{"compound": "amorphous Sr42Zr27W24Hf7 oxide", "method": "ML-r2SCAN meta-GGA", "remark": "a learned potential made the glass", "static dielectric constant": 14}
{"compound": "CaPtV2O8", "space_group": "I-4m2, no. 119", "system": "Mo-on-vanadium substitution (Mo_V)", "method": "ML-r2SCAN with HSE06 band edges", "remark": "further charges may be stable", "transition level above valence band (+1/0) [eV]": 2.3}